formula; theory; n-type Schottky barrier height [eV]
Cu(111) on fluorite-type ThO2(110); ML-r2SCAN+rVV10 with HSE06 band edges; 3.35
Pd(111) on lithium niobate-type LiTaO3(10−10); ML-r2SCAN+rVV10 with HSE06 band edges; 2.14
La(111) on matlockite-type LaOBr(001); ML-r2SCAN+rVV10 with HSE06 band edges; 0.67
Be(0001) on fluorite-type CaF2(111); ML-r2SCAN+rVV10 with HSE06 band edges; 3.96
Ir(001) on BeAl2O4(100) (olivine structure); ML-r2SCAN+rVV10 with HSE06 band edges; 5.39
NiAl(110) on BaO-ended BaTiO3(001) (cubic perovskite structure); ML-r2SCAN+rVV10 with HSE06 band edges; 0.48
Cu(111) on CeO2(111) (fluorite structure); ML-r2SCAN+rVV10 with HSE06 band edges; 0.80
Sn(100) on litharge-type PbO(001); ML-r2SCAN+rVV10 with HSE06 band edges; 1.00
Zn(0001) on X1 oxyorthosilicate-type La2SiO5(−101); ML-r2SCAN+rVV10 with HSE06 band edges; 2.67
CuZn(110) on Si-terminated X1 oxyorthosilicate-type La2SiO5(010); ML-r2SCAN+rVV10 with HSE06 band edges; 2.31
Sb(0001) on rhombohedral perovskite-type LaAlO3(10−10); ML-r2SCAN+rVV10 with HSE06 band edges; 2.23
K(110) on rhombohedral trifluoride-type AlF3(10−10); ML-r2SCAN+rVV10 with HSE06 band edges; 1.66
NiAl(110) on scheelite-type PbWO4(001); ML-r2SCAN+rVV10 with HSE06 band edges; 1.25
Ir(001) on K-ended KMgF3(001) (cubic perovskite structure); ML-r2SCAN+rVV10 with HSE06 band edges; 6.18
Co(0001) on orthorhombic perovskite-type LaScO3(010); ML-r2SCAN+rVV10 with HSE06 band edges; 3.00
CuAu(101) on lithium niobate-type LiNbO3(11−20); ML-r2SCAN+rVV10 with HSE06 band edges; 0.98
Pd(111) on fluorite-type ThO2(110); ML-r2SCAN+rVV10 with HSE06 band edges; 3.83
Be(0001) on ZnWO4(010) (wolframite structure); ML-r2SCAN+rVV10 with HSE06 band edges; 0.58
Pb(111) on scheelite-type LiYF4(101); ML-r2SCAN+rVV10 with HSE06 band edges; 3.83
Ta(110) on In2O3(11−20) (corundum type); ML-r2SCAN+rVV10 with HSE06 band edges; -0.71
Pd(001) on Li2O(110) (antifluorite structure); ML-r2SCAN+rVV10 with HSE06 band edges; 4.05
Cu3Au(111) on orthorhombic perovskite-type YAlO3(001); ML-r2SCAN+rVV10 with HSE06 band edges; 3.69
Mo(110) on AlN(11−20) (wurtzite structure); ML-r2SCAN+rVV10 with HSE06 band edges; 2.68
Re(0001) on HfO2(−111) (baddeleyite structure); ML-r2SCAN+rVV10 with HSE06 band edges; 2.03